Machine-learning estimates for possibly hypothetical materials (not simulated directly)

ML-r²SCAN predicts that a (10-10)-oriented surface of trigonal rhenium calcium telluride (Re3Ca7Te2) (P3m1) has an adsorption energy of H2O by r2SCAN of -0.94 eV.

ML-RPBE predicts that a (001)-oriented surface of orthorhombic rhodium strontium carbide (RhSrC3) (P212121) has an adsorption energy of H by RPBE of -0.07 eV.

an ML model of the study of adsorption in HSE06 (starting from r²SCAN's structures) gives a (010)-oriented surface of monoclinic Sr4GeTeS (Cc) an adsorption energy of CO by HSE06 of -0.88 eV.

ML-RPBE gives a (11-20)-oriented surface of TiMnO3-II an adsorption energy of H by RPBE of 0.15 eV.